{"compound": "(3 0 1)-oriented Ti3As surface", "space_group": "I-4, #82", "method": "ML-r2SCAN meta-GGA", "surface energy σ [J m⁻²]": 1.95}
{"compound": "Tl2GeS3", "space_group": "C2/m, #12", "method": "ML-r²SCAN+rVV10", "bulk modulus [GPa]": 23.0}
{"compound": "Sc2Sn", "space_group": "I4/mmm, #139", "method": "ML-r2SCAN meta-GGA", "rigidity modulus [GPa]": 40.6}
{"compound": "Y3Mg2Ag3", "space_group": "Immm, #71", "method": "ML-r2SCAN meta-GGA", "bulk modulus [GPa]": 62}
{"compound": "ZrGe2 on AlGaAs2(001)", "method": "ML-r2SCAN meta-GGA", "interfacial energy σ [J m⁻²]": 0.17}
{"compound": "baddeleyite-type HfO2(001) with a CuAu(101) overlayer", "method": "ML-r²SCAN+rVV10", "remark": "this method failed a lab check", "ideal work of separation [J m⁻²]": 0.99}
{"compound": "Mg2TaBO6", "space_group": "Pnma, #62", "method": "ML-HSE06 hybrid DFT", "predicted energy gap [eV]": 5.98}
{"compound": "HfGeF8", "space_group": "P21/c", "system": "B on Ge's site", "method": "ML-HSE06 hybrid DFT", "remark": "further charges may be stable", "trap level Et − Ev (-/0) [eV]": 2.21}
{"compound": "YLuAcO3N", "space_group": "I41/a, #88", "method": "ML-r2SCAN meta-GGA", "rigidity modulus [GPa]": 71}
{"compound": "a-GeTeS (atomic ratio Ge:Te:S = 14:40:46)", "method": "ML-r²SCAN+rVV10", "remark": "a learned potential made the glass", "formation energy relative to the pure elements [eV atom⁻¹]": -0.04}
{"compound": "Fe3Si(110) [Fm-3m]/LaCrO3(100) [Pnma] stack", "method": "ML-r²SCAN+rVV10", "remark": "this method failed a lab check", "ideal work of separation [J m⁻²]": 1.83}
{"compound": "Hf2Ti3Zr4O18", "space_group": "P21/c, #14", "method": "ML-r2SCAN meta-GGA", "me* [m₀]": 6.0}